Estimated by a model fitted to DFT

{"compound": "hexagonal La2O3", "space_group": "P-3m1", "system": "K on La's site next to interstitial H", "method": "estimated hybrid DFT (HSE06)", "binding energy E_b ((K_La–Hᵢ)′ formed from K_La′′ + Hᵢ•, energy cost of separating the pair) [eV]": 0.55}